A fitted model's guesses for materials that may not exist (not calculations)

compound & space group & method & estimated band gap [eV] \\
\hline
PbFeAlSe$_{4}$ & P4$_{1}$22, #91 & ML-hybrid DFT (HSE06) & 1.06 \\
BiMnIn$_{2}$Te$_{5}$ & P2$_{1}$, #4 & ML-hybrid DFT (HSE06) & 0.00 \\
Rb$_{3}$As$_{9}$P$_{2}$ & Pbcn, #60 & ML-hybrid DFT (HSE06) & 2.18 \\
ScFeCO & R3m, #160 & ML-DD-r2SCANH & 0.74 \\
Sc$_{2}$MoO$_{6}$ & Pbca, #61 & ML-hybrid DFT (HSE06) & 3.73 \\
Sr$_{2}$CoSi$_{2}$O$_{7}$ & C2/c, #15 & ML-hybrid DFT (HSE06) & 4.64 \\
AuBi$_{2}$RuO$_{6}$ & R3, #146 & ML-hybrid DFT (HSE06) & 1.10 \\
KYMg$_{4}$Bi$_{4}$Se$_{10}$S$_{2}$ & P-1, #2 & ML-hybrid DFT (HSE06) & 1.94 \\
RbHg$_{2}$F$_{5}$ & Immm, #71 & ML-hybrid DFT (HSE06) & 3.16 \\
C$_{7}$H$_{4}$P$_{4}$In & P2$_{1}$/c, #14 & ML-hybrid DFT (HSE06) & 2.66 \\
PtAu$_{2}$F$_{8}$ & C2/m, #12 & ML-hybrid DFT (HSE06) & 0.65 \\
ZnCo2(VO4)2F2 & P-1 & ML-hybrid DFT (HSE06) & 3.17 \\